formula	method	remark	result
amorphous SiLaTiON (30.9 at.% Si, 5.3 at.% La, 1.5 at.% Ti, 41.1 at.% O and 21.2 at.% N)	ML-HSE06 hybrid DFT	a learned potential made the glass	predicted electronic gap counting tail states 3.69 eV
amorphous aluminum-germanium-selenium (20 at.% Al, 10 at.% Ge and 70 at.% Se)	ML-r2SCAN+D3	a learned potential made the glass	predicted E_g (without band tails) 1.75 eV
amorphous Ge0.33Te0.31Se0.22Si0.14	ML-r2SCAN+D3	a learned potential made the glass	predicted E_g (without band tails) 1.26 eV
amorphous Ge21Sb29Te36S14	ML-HSE06 hybrid DFT	a learned potential made the glass	predicted E_g (without band tails) 1.36 eV
amorphous Ta58Si33La9 oxynitride with 17% N	ML-r2SCAN meta-GGA	a learned potential made the glass	predicted electronic gap counting tail states 2.92 eV
amorphous Sb13Si5Ga7Te75	ML-r2SCAN+D3	a learned potential made the glass	predicted E_g (without band tails) 0.95 eV
amorphous Ge37As14Te49	ML-r2SCAN+D3	a learned potential made the glass	predicted E_g (without band tails) 0.97 eV
amorphous Sc51Y35As14 oxide	ML-HSE06 hybrid DFT	a learned potential made the glass	predicted electronic gap counting tail states 4.85 eV